tetragonal AgGa5Se4Te4 (P-42m) by ML-r2SCAN+rVV10 and r2SCAN -> second-order elastic constant C11 62 GPa
monoclinic Ba4Sn2S (P21/m) by ML-r2SCAN -> calculated density 4.66 g/cm3
tetragonal Nb2MnNi9 (P4/mmm) by ML-r2SCAN -> interband imaginary permittivity ε″ at 1 eV 48.5
hexagonal Nb5Zn6 (P63/mcm) by ML-r2SCAN -> vibrational free energy at 200 K 11.6 meV per atom
WC(10-10) contact to MnO2(110) by ML-r2SCAN+rVV10 with HSE06 band edges (remark: this method failed a lab check) -> Φ_Bp 1.56 eV
pyrochlore Lu2Ru2O7 by ML-r2SCAN -> Fröhlich polaron constant α of conduction electrons 1.52
rhombohedral Pd2Ir3P (R-3m) by ML-r2SCAN -> Fermi-level density of states g(E_F) in the presence of SOC 0.83 per eV per atom
monoclinic Ti(GeO3)2 (P21/c) by ML-r2SCAN -> DOS-weighted average phonon frequency ω_av 422 cm-1
orthorhombic CaDy4Mg8InPt6 (Cmmm) by ML-r2SCAN -> maximum Drude plasma frequency 4.21 eV
Sr-celsian (SrAl2Si2O8) (C2/c) by ML-r2SCAN shifted to the HSE06 gap -> threshold energy for direct absorption of 1 per micrometer 7.48 eV
orthorhombic Ba3GaS4Br (Pnma) by ML-r2SCAN+rVV10 -> predicted smallest direct gap 3.53 eV
tetragonal RhZnGa4 (I4/mcm) by ML-r2SCAN -> bare conduction-electron plasma energy E_p 5.22 eV
Pm-3m KMgF3(110) on Pmn21 Ag3PS4(100), fit 2 by ML-r2SCAN+rVV10 with HSE06 band edges -> band offset CBM(KMgF3) − CBM(Ag3PS4) 2.97 eV
NaCo2F5 (Cmcm) by ML-r2SCAN shifted to the HSE06 gap -> optical anisotropy Δn in the long-wavelength limit 0.0165
tetragonal LaMgAl3 (I4mm) by ML-r2SCAN -> 650 nm reflectance 59.9 %
LaPt3SnB (P6/mmm) by ML-r2SCAN -> Young's modulus (Y) 109 GPa
KPb2IO6 (P21/c) by ML-r2SCAN -> DOS-weighted average phonon frequency ω_av 287 cm-1
amorphous boron indium silicon oxide (In/(B+In+Si) = 0.33, Si/(B+In+Si) = 0.29) by ML-r2SCAN+rVV10 (remark: a learned potential made the glass) -> average coordination number of the cations 4.20
triclinic RhMoCl7 (P-1) by ML-r2SCAN+U shifted to the HSE06 gap -> zero-frequency electronic refractive index 2.33
tetragonal Cd2ZnCrN4 (I-42m) by ML-r2SCAN -> m*_pol (electron) 0.57 m₀
cubic SrNi4Ge12 (Im-3) by ML-r2SCAN -> 550 nm reflectance 61.8 %
trigonal Rb2TaAgSe3O (P3m1) by ML-r2SCAN+rVV10 shifted to the HSE06 gap -> zero-frequency electronic refractive index 2.11
monoclinic GeOS (P21/c) by ML-r2SCAN+rVV10 and r2SCAN -> α_h 2.36
tetragonal GaAlAs2 (P-4m2), nitrogen substitutional on arsenic, in the growth that favours it most by ML-r2SCAN with HSE06 band edges (remark: further charges may be stable) -> E_f(q = 0, E_F = E_VBM) 2.02 eV
triclinic CdInTiF6 (P1) by ML-r2SCAN+U shifted to the HSE06 gap -> optical anisotropy Δn in the long-wavelength limit 0.052
tetragonal Sr2Al4ZnIr (P-42m) by ML-r2SCAN -> bare conduction-electron plasma energy E_p 4.09 eV
rhombohedral Tm4Fe2Al (R-3m) by ML-r2SCAN -> bulk modulus divided by modulus of rigidity 2.05
tetragonal YSi5 (I4/mmm) by ML-r2SCAN -> interband imaginary permittivity ε″ at 1.5 eV 33.0
orthorhombic Ca2LaPaN4 (P222) by ML-HSE06 -> predicted lowest direct bandgap including spin-orbit interaction 2.17 eV
tetragonal NiAg4Zn3 (P4/mmm) by ML-r2SCAN -> modulus of hydrostatic compression 115 GPa
monoclinic Ti7NbP8 (C2) by ML-r2SCAN -> interband imaginary permittivity ε″ at 1.25 eV 25.6
Ta2Zn2Al (Fmm2) by ML-r2SCAN -> minimum plasma frequency 3.12 eV